Within ML-r²SCAN+rVV10, 1L-MoTe2 in contact with Pt(110) is found to have an unrelaxed W_sep of 1.8 J/m². Within an ML model of a learned potential, non-crystalline silicon strontium yttrium aluminum oxide (Si0.58Sr0.28Y0.08Al0.06O1.65) is found to have a density of 3.2 g/cm^3.